* FeF2 (001)/CuInS2 (110) heterojunction: ML-r2SCAN+rVV10 with HSE06 band edges valence band step from CuInS2 to FeF2 -0.52 eV
* ZnSe (110)/CuAlS2 (101) heterojunction: ML-r2SCAN+rVV10 with HSE06 band edges valence band step from CuAlS2 to ZnSe -0.21 eV
* SnS (100)/MgTiO3 (0001) heterojunction: ML-r2SCAN+rVV10 with HSE06 band edges valence band step from MgTiO3 to SnS 2.66 eV
* Na2O (110)/AlP (110) heterojunction: ML-r2SCAN+rVV10 with HSE06 band edges valence band step from AlP to Na2O -2.46 eV